Compound, Space group, Case, Method, Remark, Result
Ta(110) on a ZrO2-ended BaZrO3(001) substrate, -, -, ML-r2SCAN+rVV10 with HSE06 band edges, -, electron barrier 0.9 eV
KNb0.5Sb0.5O3/LaAlO3 on NdScO3(001), -, -, an ML model of a dielectric-dependent hybrid with spin–orbit coupling, this method failed a lab check, hole barrier from the first layer into the second -0.4 eV
CuCdO2, "Pmc21, no. 26", (120) facet, ML-DFT-r2SCAN, -, ionization potential 5.0 eV
AuBiPb3SeS4, "P1, no. 1", -, ML-DFT-HSE06, -, predicted band gap 1.3 eV